Estimated by a model fitted to DFT

formula  space group  case  functional  remark  result
4H-SiC  -  defect pair of a native C interstitial and Sb at the Si position  ML-hybrid DFT (HSE06)  shallow levels aren't counted  (1+/0) donor level above the valence band 1.84 eV
β-Si3N4  P63/m  As on N's site next to interstitial Na  ML-hybrid DFT (HSE06)  shallow levels aren't counted  (2+/1+) double donor level above the valence band 0.47 eV
monoclinic ZnGaInO4  P2/m  defect pair of Re at the In position and Ca at the In position, compositionally ordered alloy  ML-predicted hybrid DFT (HSE06)  shallow levels aren't counted  (2+/1+) double donor level above the valence band 2.11 eV
monoclinic ZrO2  P21/c  In on Zr's site next to interstitial Li  ML-hybrid DFT (HSE06)  shallow levels aren't counted  (1+/0) donor level above the valence band 0.38 eV
corundum (Al2O3)  -  defect pair of H in an interstitial position and Ta at the Al position  ML-predicted hybrid DFT (HSE06)  shallow levels aren't counted  (1-/2-) double acceptor level above the valence band 7.78 eV
quartz (SiO2)  P3221  defect pair of Hf at the Si position and B at the Si position  ML-predicted hybrid DFT (HSE06)  shallow levels aren't counted  acceptor ionization energy (0/1-) 2.1 eV
cubic Cu2O  Pn-3m  defect pair of H in an interstitial position and Ge at the Cu position  ML-predicted hybrid DFT (HSE06)  shallow levels aren't counted  (2+/1+) double donor level above the valence band 0 eV
monoclinic Ga2O3  -  defect pair of Cr in an interstitial position and Sn at the Ga position  ML-hybrid DFT (HSE06)  shallow levels aren't counted  (3+/2+) triple donor level above the valence band 2.38 eV